However they are worded, all statements below give machine-learned estimates of the named method's results, not calculations or measurements. Some random noise has been added.

For a pair of adjacent defects in silicon comprising the H_i defect and Na occupying one Si site, ML-predicted HSE06 gives the binding energy (drop in energy from two distant neutral defects to one neutral pair) as about 2.4 eV.
Our ML-predicted HSE06 estimate of the neutral-pair binding energy (positive when the pair is more stable than its separate neutral parts) for a pair of adjacent defects in germanium comprising one Ni atom in place of a host Ge atom and Te on the Ge sublattice is 1.8 eV.
For the Al3NV cluster in germanium (remark: all defects neutral), the total cluster binding energy expected from ML-predicted HSE06 is 3.24 eV.
The entry for a vacancy whose nearest neighbours include one Sn in Ge (Fd-3m) with the Au_i defect attached records the ML-predicted HSE06 trap binding energy (last interstitial only, all species neutral, positive if trapped) as 4.2 eV.
For reference, the ML-predicted HSE06 pair binding energy (energy of the isolated neutral defects minus that of the neutral pair) for an interstitial C atom in the first coordination shell of Cl on a host lattice site in silicon is about 2.2 eV.
Estimated pair stabilization energy (energy saved by combining two neutral defects into a neutral complex) for SiGe, ordered as zinc blende (the real alloy is random) containing the Zr_i defect and an extra C atom between lattice sites as nearest neighbours (ML-predicted HSE06): about 2.3 eV.
For the binding energy (drop in energy from two distant neutral defects to one neutral pair) of the nearest-neighbour pair of one Na atom in an interstitial position and an interstitial Cr atom in Ge (Fd-3m), ML-predicted HSE06 yields about 0.8 eV.
For the 1NN complex of the Cr interstitial with the Pt_i defect in germanium, we find the ML-predicted HSE06 defect binding energy (pair and separate parts all uncharged, positive means bound) to be 1.3 eV.
The value we adopt for the ML-predicted HSE06 binding energy (drop in energy from two distant neutral defects to one neutral pair) of the Ta_Ge substitutional defect and substitutional Re in adjacent positions in the germanium lattice is 1.8 eV.
